Task: estimate the ML-r²SCAN+rVV10 result for monolayer Bi2Se3 on Au(111).
Answer: ideal work of separation (unrelaxed) 0.6 J/m^2

Q: What does ML-r²SCAN+rVV10 give for the Ga(010)–YSi(010) interface (remark: this method failed a lab check)?
A: The interfacial cleavage energy is 2.0 J/m^2.

Task: estimate the ML model of a dielectric-dependent hybrid + spin-orbit coupling result for the β-Al₀.₇₅Ga₁.₂₅O₃–β-Al₀.₅In₀.₂₅Ga₁.₂₅O₃ heterointerface (substrate: β-AlGaO₃(2̄01)) (remark: this method failed a lab check).
Answer: E_v(β-Al₀.₇₅Ga₁.₂₅O₃) - E_v(β-Al₀.₅In₀.₂₅Ga₁.₂₅O₃) -0.3 eV

Q: What does ML-DFT (r2SCAN) give for trigonal Cd₄Ta₂O₉ (P3c1)?
A: The predicted bandgap energy is 2.7 eV.

Q: What does ML-DFT (r2SCAN) give for trigonal Sn₂Sb₂Te₄S (P3̄m1)?
A: The effective mass of holes is 0.15 m₀.

Q: What does ML-r²SCAN+rVV10 give for monolayer GaSe/IrO₂(110)?
A: The ideal work of separation (unrelaxed) is 0.4 J/m^2.

Q: What does ML-DFT (r2SCAN) give for Zr3Be8Ga2Cu10Pb2 (Imma)?
A: The shear modulus G is 75 GPa.

Task: estimate the ML-r²SCAN+rVV10 result for double-layer LuHCl (remark: this method failed a lab check).
Answer: reversible work of separation per unit interface area 0.24 J/m^2

Task: estimate the ML-DFT (r2SCAN) result for a dilute Hf solute in Al (P63/mmc).
Answer: solution energy relative to the elemental solute -1.0 eV

Task: estimate the ML-DFT (r2SCAN) result for Mo alloyed with Na (T = 500 K).
Answer: GB segregation free energy -1.2 eV

Q: What does ML-r²SCAN with hybrid band edges give for an a-TaO₁.₈₂N₀.₄₅ gate dielectric on GaN (remark: a learned potential made the glass; this method failed a lab check)?
A: The conduction band offset (Ta₁O₁.₈₂N₀.₄₅ minus GaN) is 0.8 eV.

Task: estimate the ML-HSE06 + spin-orbit coupling result for MgS/Al0.25Ga0.75As0.25Sb0.75 on In0.875Al0.125As(110) (remark: this method failed a lab check).
Answer: E_v(MgS) - E_v(Al₀.₂₅Ga₀.₇₅As₀.₂₅Sb₀.₇₅) -2.4 eV

Task: estimate the ML-r²SCAN+rVV10 result for cubic Zn₃Ga₄Te₇ (I2₁3).
Answer: predicted bandgap energy 1.2 eV

Task: estimate the ML-r²SCAN+rVV10 result for amorphous Hf47Ti27La13Al13 oxide (remark: a learned potential made the glass).
Answer: formation energy per atom (E_form) -3.6 eV/atom

Task: estimate the ML model of the study of adsorption in HSE06 (starting from r²SCAN's structures) result for the (111) orthorhombic Pt₂Se surface (Pnma).
Answer: HSE06 adsorption energy of NH₃ -0.9 eV

Task: estimate the ML-DFT (r2SCAN) result for tetragonal Fr₄KF₅ (I4/m).
Answer: predicted bandgap energy 5.3 eV

Q: What does ML-r²SCAN+rVV10 with HSE06 band edges give for the Zr(0001)–Ta₂O₅(100) interface?
A: The n-type Schottky barrier is 0.7 eV.

Task: estimate the ML-DFT (r2SCAN) result for hexagonal Zr₂SnC (P6₃/mmc) (remark: without LO-TO splitting).
Answer: highest phonon wavenumber at q = 0 (without LO–TO splitting) 560 cm^-1

Q: What does ML-DFT (r2SCAN) give for Au in dilute solid solution in cubic Pt (Fm3̄m)?
A: The solution energy relative to the elemental solute is 0.2 eV.

Q: What does ML-hybrid DFT (HSE06) give for orthorhombic CrV₄Te₈ (Cmcm)?
A: The predicted bandgap energy is 0.0 eV.

Task: estimate the ML-r²SCAN+U result for the (011̄4) trigonal La₃Al₂MoO₉ surface (P3̄m1).
Answer: surface energy per unit area 1.6 J/m^2

Task: estimate the ML-HSE06 + spin-orbit coupling result for In0.5Ga0.5P/GaP on Al0.5625Ga0.4375P(001) (remark: this method failed a lab check).
Answer: E_c(GaP) - E_c(In₀.₅Ga₀.₅P) 0.1 eV

Q: What does ML-DFT (r2SCAN) give for the (101) surface of CeNpS3 (Pnma) (from the bulk band edges)?
A: The ionisation energy is 4.4 eV.

Q: What does ML-DFT (r2SCAN) give for Y2PH2Cl (P-3m1)?
A: The shear modulus G is 45 GPa.

Q: What does ML-r²SCAN+rVV10 give for triclinic ordered Si₁.₅Ge₁.₅PoS₈ (P1̄)?
A: The effective mass of holes is 3.0 m₀.

Task: estimate the ML-hybrid DFT (HSE06) result for orthorhombic NaTl₂CuNi₂F₉ (Pna2₁).
Answer: predicted bandgap energy 3.5 eV

Q: What does ML-r²SCAN+rVV10 give for beta-KBiSe₂?
A: The electron band mass is 0.23 m₀.

Task: estimate the ML-HSE06 + spin-orbit coupling result for the In₀.₁₈₇₅Ga₀.₈₁₂₅As–GaAs heterointerface (substrate: InP(110)) (remark: this method failed a lab check).
Answer: E_c(GaAs) - E_c(In₀.₁₈₇₅Ga₀.₈₁₂₅As) 0.1 eV

Q: What does ML-r²SCAN+rVV10 give for melt-quenched amorphous Sn–Zn–Ga–O (22.3 at.% Sn, 10.9 at.% Zn, 4.5 at.% Ga and 62.3 at.% O) (remark: a learned potential made the glass)?
A: The mass density is 6.3 g/cm³.

Task: estimate the ML-r²SCAN with hybrid band edges result for an a-Tb₀.₈Ta₀.₂O₁.₇ gate dielectric on SiGe₃ (remark: a learned potential made the glass; this method failed a lab check; 4f levels left out).
Answer: conduction band offset (Tb₀.₈Ta₀.₂O₁.₇ minus SiGe₃) 2.3 eV

Task: estimate the ML-r²SCAN+rVV10 with HSE06 band edges result for Ibam SiS2(010) on Pnma Cd2GeAs4(001).
Answer: E_v(SiS₂) - E_v(Cd₂GeAs₄) -2.2 eV

Task: estimate the ML-r²SCAN+U+rVV10 result for triclinic Na₂Co₅O₁₀ (P1̄).
Answer: static dielectric constant κ 11